These calculated values have been blurred a little, so none is exact

[approximate HSE] θ-aluminum(III) oxide (space group C2/m, no. 12), Si–Si defect pair (SiAl–SiAl): transition level (-2/0) below Ec = -0.44 eV